formula, symmetry, method, ρ0 × λ [×10⁻¹⁶ Ω m²]
Zr12TiSnMoW, I4/mmm, ML-r2SCAN meta-GGA, 17.0
Rh2CdGe, P4/mmm, ML-r2SCAN meta-GGA, 13.6
V12Sn4SbSe6I, C2/m, ML-r2SCAN+rVV10, 63.8
Ca3Pd2Au4, C2/m, ML-r2SCAN meta-GGA, 18.3